a-(Lu2O3)0.316(SiO2)0.592(TiO2)0.092 | ML-r2SCAN (remark: a learned potential made the glass) | static dielectric constant: 10.0
c-BN(100) covered by LaNbO4(22-1), fit 2 | ML-r²SCAN+rVV10 (remark: this method failed a lab check) | work of separation: 3.03 J/m²